Machine-learning estimates, not calculations

We ran ML-HSE06 on a single P atom replacing Mg and N at a site normally held by O side by side in B1 MgO (remark: shallow levels aren't counted) and found that its E_C − ε(0/-2) is 0.63 eV.
When a nearest-neighbor pair of a Sb_Ga substitution and substitutional C on the Ga sublattice in wurtzite GaN is calculated with ML-predicted HSE06 (remark: shallow levels aren't counted), the transition level below conduction band (+2/+1) is 0.63 eV.
When F on O's site next to interstitial Ga in β-Ga2O3 is calculated with ML-HSE06 (remark: shallow levels aren't counted), the energy of the +2/0 transition below the conduction band bottom is 0.21 eV.
We ran ML-predicted HSE06 on substitutional Cl on the N site adjacent to N at an interstitial site in wurtzite AlN [P63mc] (remark: shallow levels aren't counted) and found that its +2/+1 thermodynamic level below the CBM is 5.07 eV.
When a Fe_i interstitial beside S at an O site in monoclinic HfO2 [P21/c] is calculated with ML-estimated HSE06 (remark: shallow levels aren't counted), the energy of the +1/0 transition below the conduction band bottom is 2.12 eV.
When the Ta_Hf-V_O pair in hafnon, HfSiO4 is calculated with ML-estimated HSE06 (remark: shallow levels aren't counted), the energy of the -3/-4 transition below the conduction band bottom is 0.21 eV.
We ran surrogate HSE06 on In substituting for Zr immediately neighbouring the Ga_Hf substitutional defect in HfZrO4 [Pc] (an ordered alloy) (remark: shallow levels aren't counted) and found that its energy of the -2/-4 transition below the conduction band bottom is 0.17 eV.
We ran ML-HSE06 on In on Zr's site next to Ti on Zr's site in monoclinic ZrO2 (remark: shallow levels aren't counted) and found that its E_C − ε(+1/0) is 4.72 eV.
When a nearest-neighbor pair of interstitial Cr and Ta at an In site in bixbyite In2O3 is calculated with ML-predicted HSE06 (remark: shallow levels aren't counted), the +3/+2 level below the conduction band minimum is 0.99 eV.
We ran ML-predicted HSE06 on a B atom occupying an Al site paired with interstitial Ni in θ-Al2O3 (remark: shallow levels aren't counted) and found that its E_C − ε(+2/+1) is 4.18 eV.
When O substituting for Si paired with La at a site normally held by Si at nearest-neighbour distance in 4H-SiC is calculated with estimated HSE06 (remark: shallow levels aren't counted), the depth of the -1/-2 level below the CBM is 0.02 eV.
When Y on the Sn site next to a vanadium interstitial defect in cassiterite (tin(IV) oxide) is calculated with surrogate HSE06 (remark: shallow levels aren't counted), the trap depth Ec − Et (+/2+) is 0.41 eV.